A fitted model's guesses for known or invented materials (not calculations):

We ran ML-r2SCAN+rVV10 with HSE06 band edges on a HfN(100) contact to single-layer SnS₂ (remark: this method failed a lab check) and found that its electron barrier height is 0.20 eV.

When a NiAl(110) contact to single-layer arsenene is calculated with ML-r2SCAN+rVV10 with HSE06 band edges (remark: this method failed a lab check), the electron barrier height is 0.66 eV.

We ran ML-r2SCAN+rVV10 with HSE06 band edges on a Rh(100) contact to single-layer GaS (remark: this method failed a lab check) and found that its electron barrier height is 1.05 eV.

When a Pd(110) contact to single-layer Sb₂Te₃ is calculated with ML-r2SCAN+rVV10 with HSE06 band edges (remark: this method failed a lab check), the electron barrier height is 0.07 eV.